About these data: all values are estimated by a machine-learned model of the named method and are neither calculated nor measured. Some random noise has been added.

The value we adopt for the ML-r2SCAN+rVV10 relaxed work of separation of the interface between Ag(111) and Ta3N5(110) (pseudobrookite structure) containing Cr impurities at 6.2e14 cm⁻² (remark: this method failed its lab check) is 1.7 J m⁻².
ML-r²SCAN predicts the work of adhesion (energy per area to part the interface into relaxed surfaces, leaving the impurity where the energy is lower) for the Nb(110)/Pb-terminated PbTiO3(100) (tetragonal perovskite structure) boundary decorated with B at an areal density of 10.7 nm^-2 (remark: not checked against measurements) to be 0.9 J m⁻².
The ML-r2SCAN+rVV10 value of the film-substrate work of separation (including relaxation, with the impurity remaining on the surface where it is more stable) for an interface holding F impurities at 1.3e15 cm⁻² between Ir(111) and RuO2(110) (rutile structure) (remark: this method has passed no lab check, and failed one on pairs that react) is 0.84 J m⁻².
With exchange and correlation described by ML-r2SCAN+rVV10, the impurity-modified work of separation for the Pb(001)/TaN-terminated TaN(11-21) (ε-TaN structure) junction incorporating 7.6 atoms/nm² of O (remark: this method has passed no lab check, and failed one on pairs that react) is 0.6 J m⁻².
